Rough figures, taken from calculations and perturbed at random

Formula; Space group; System; Functional; Remark; Result
zinc-blende SiGe; -; nearest-neighbor pair of Ga in place of one Si atom and B at a Si site, an ordered alloy; approximate HSE06; "B_Si–Ga_Si(-2) can rearrange into a lower defect; B_Si(-1) can rearrange into a lower defect"; binding energy (positive if they attract) (B_Si(-1) + Ga_Si(-1) → B_Si–Ga_Si(-2)) -0.35 eV
Hf0.5Zr0.5O2 in hafnia's polar orthorhombic form, with Hf and Zr in alternate (001) planes; -; complex of N substituting for O and Al occupying one Zr site at nearest-neighbour separation; approximate HSE06; -; complex binding energy with E_F at mid-gap -0.77 eV
zircon-type HfSiO4; -; nearest-neighbour configuration of Al occupying one Si site and P substituting for Si; approximate HSE06; Al_Si–P_Si(-2) has rearranged away from the named sites; charge-conserving binding energy for Al_Si(-1) + P_Si(-1) → Al_Si–P_Si(-2) 0.16 eV
4H-SiC; -; F occupying one C site in the first coordination shell of a single Si vacancy; approximate HSE06; v_Si can rearrange into a lower defect; stabilization energy of the pair in F_C(+1) + v_Si(-1) → F_C–v_Si(0) 3.84 eV
rhombohedral perovskite LaAlO3; -; N at a site normally held by O in the first coordination shell of the O monovacancy; approximate HSE06; -; complex binding energy, N_O(0) + v_O(+2) → N_O–v_O(+2) 0.34 eV
molybdenite (MoS2); P63/mmc; W on Mo's site next to interstitial H; approximate HSE06; -; binding energy of the pair in charge state 0 0.38 eV
alpha-quartz SiO2; P3221; nearest-neighbour pair of an interstitial Na atom and substitutional Sn on the Si site; approximate HSE06; -; binding energy in the neutral charge state 2.4 eV
α-Al2O3; R-3c; Y on Al's site next to Zr on Al's site; approximate HSE06; -; binding energy for E_F pinned at mid-gap 0.3 eV